LaLuAsSe (R3m) / ML-r2SCAN+rVV10 / Debye velocity 2.80 km s⁻¹
Pd<sub>2</sub>Te (Ama2) / ML-r2SCAN meta-GGA / Debye velocity 1.72 km s⁻¹
Al<sub>6</sub>ZnAu (Pm-3) / ML-r2SCAN meta-GGA / Debye velocity 3.40 km s⁻¹
Na<sub>2</sub>UTeO<sub>7</sub> (Ama2) / ML-r2SCAN meta-GGA / Debye velocity 3.21 km s⁻¹